# Neural-network predictions

[ML-r²SCAN shifted to the HSE06 gap] Mg2TiO(PO4)2 (Cc, no. 9): birefringence at a wavelength of 589 nm = 0.09
[ML-r²SCAN shifted to the HSE06 gap] Rb4GeCN4 (P-1): birefringence at a wavelength of 589 nm = 0.23
[ML-r²SCAN shifted to the HSE06 gap] lead metastannate (PbSnO3) (Imma, no. 74): birefringence at a wavelength of 589 nm = 0.023
[ML-r²SCAN shifted to the HSE06 gap] zinc diphosphide (ZnP2) (Pna21, no. 33): birefringence at a wavelength of 589 nm = 0.13
[ML-r²SCAN shifted to the HSE06 gap] Li4Mg2GeSe2 (P-3m1): birefringence at a wavelength of 589 nm = 0.3
[ML-r²SCAN+U shifted to the HSE06 gap] CeV5O14 (P1, no. 1): birefringence at a wavelength of 589 nm = 0.19
[ML-r²SCAN shifted to the HSE06 gap] K2Rh2NpS6 (C2/m, no. 12): birefringence at a wavelength of 589 nm = 0.6
[ML-r²SCAN+U shifted to the HSE06 gap] RbNaMnSi4O10 (P-1, no. 2): birefringence at a wavelength of 589 nm = 0.010